Estimated by a model fitted to DFT

ML-predicted r²SCAN+rVV10 predicts that Au₂O₃(100) on a hexagonal MoS₂(0001) substrate has a work of separation of 0.46 J/m².